1. In0.5625Al0.1875Ga0.25As/AlAsSb (Sb fraction 0.5625), pseudomorphic on InP(001): ML-HSE06+SOC predicted bandgap of the second layer 1.48 eV
2. InAsP (P fraction 0.9375)/In0.3125Al0.6875As0.5Sb0.5, pseudomorphic on In0.375Al0.625As(001): ML-HSE06+SOC predicted bandgap of the second layer 1.30 eV
3. ZnS0.5Te0.5/AlP on GaAs(110): ML-HSE06+SOC predicted bandgap of the second layer 2.05 eV
4. InGaSb (In fraction 0.5625)/InSb, pseudomorphic on InAs(110): ML-HSE06+SOC predicted bandgap of the second layer 0.125 eV
5. In0.1875Ga0.8125As0.25Sb0.75/Al0.0625Ga0.9375Sb on AlAs0.25Sb0.75(001): ML-HSE06+SOC predicted bandgap of the second layer 0.69 eV
6. GaAsSb (Sb fraction 0.3125)/AlGaAs (Al fraction 0.3125), pseudomorphic on GaAs(001): ML-HSE06+SOC predicted bandgap of the second layer 1.72 eV
7. Al0.3125Ga0.6875As0.5P0.5/Hg0.5Zn0.4375Cd0.0625S, pseudomorphic on GaAs(001): ML-HSE06+SOC predicted bandgap of the second layer 1.50 eV
8. InAlAs (In fraction 0.75)/InGaAs (In fraction 0.8125), pseudomorphic on AlAs(001): ML-HSE06+SOC predicted bandgap of the second layer 0.449 eV
9. SiGe (Ge fraction 0.125)/SiSn (Sn fraction 0.125), pseudomorphic on GaAs(001): ML-HSE06+SOC predicted bandgap of the second layer 0.78 eV
10. In0.6875Ga0.3125As0.75P0.25/Si0.96875Sn0.03125 on GaAs(001): ML-HSE06+SOC predicted bandgap of the second layer 0.79 eV
11. AlAs/In0.6875Al0.125Ga0.1875P, pseudomorphic on GaAs(001): ML-HSE06+SOC predicted bandgap of the second layer 1.87 eV
12. SiGe (Ge fraction 0.21875)/Si, pseudomorphic on Ge(001): ML-HSE06+SOC predicted bandgap of the second layer 0.463 eV
13. InGaP (In fraction 0.5)/In0.0625Al0.9375As0.75P0.25, pseudomorphic on GaAs0.125P0.875(001): ML-HSE06+SOC predicted bandgap of the second layer 1.70 eV
14. SiGe (Ge fraction 0.84375)/Ge, pseudomorphic on Si(001): ML-HSE06+SOC predicted bandgap of the second layer 0.462 eV
15. InGaAs (In fraction 0.375)/InGaAs (In fraction 0.5), pseudomorphic on InP(001): ML-HSE06+SOC predicted bandgap of the second layer 0.65 eV
16. InAsP (P fraction 0.5)/In0.25Al0.75As0.3125Sb0.6875, pseudomorphic on GaAs(110): ML-HSE06+SOC predicted bandgap of the second layer 0.69 eV
17. AlAsP (P fraction 0.6875)/In0.75Ga0.25As0.125P0.875, pseudomorphic on Ge(110): ML-HSE06+SOC predicted bandgap of the second layer 1.46 eV
18. GaAs0.5625Sb0.4375/Hg0.625Cd0.375S0.875Se0.125 on InP(001): ML-HSE06+SOC predicted bandgap of the second layer 0.81 eV
19. GeSn (Sn fraction 0.125)/Si0.71875Ge0.1875Sn0.09375, pseudomorphic on Si0.4375Ge0.5625(001): ML-HSE06+SOC predicted bandgap of the second layer 0.83 eV
20. AlGaSb (Al fraction 0.9375)/In0.1875Al0.8125As0.4375Sb0.5625, pseudomorphic on InAs(110): ML-HSE06+SOC predicted bandgap of the second layer 1.47 eV
21. SiGe (Ge fraction 0.5625)/SiGe (Ge fraction 0.1875), pseudomorphic on Si0.1875Ge0.8125(001): ML-HSE06+SOC predicted bandgap of the second layer 0.631 eV
22. In0.125Al0.875As0.875P0.125/Zn0.3125Cd0.625Mg0.0625S0.6875Se0.3125, pseudomorphic on GaAs0.0625P0.9375(110): ML-HSE06+SOC predicted bandgap of the second layer 1.95 eV
23. Al0.875Ga0.125Sb/InP on InP(110): ML-HSE06+SOC predicted bandgap of the second layer 1.36 eV
24. GaAsSb (Sb fraction 0.5)/InAlAs (In fraction 0.5625), pseudomorphic on GaSb(110): ML-HSE06+SOC predicted bandgap of the second layer 0.73 eV